Estimates, from a fitted model

# ML-estimated average volume per atom [Å³]; ML-estimated formation enthalpy [eV/atom]
HoPdFe: 17.83 -0.54
Rb2CdP2S7: 26.7 -0.8
K2NaAlAs2: 27.2 -0.70
BaGd2ZnCr2S8: 20.9 -1.6
LuV0.9Fe0.1O4: 12.83 -3.1
LiO2P: 12.29 -2.3
Sr3TiZnO6: 13.46 -3.0
LiTlAs2O6 [P21/c]: 14.47 -1.5
Mn3Ge3P2O12: 12.48 -2.1
Cr2Si2Y: 16.28 -0.52
Nd6Br13 [C2/c]: 31.8 -2.1
Na7NClF4: 15.41 -2.1
Sc4C3Cl4O16 [Iba2]: 15.41 -2.0
Ga5RhSm: 18.16 -0.62
K1.25Tl0.75NaRhF6: 15.30 -2.4
KTbO2: 16.37 -3.0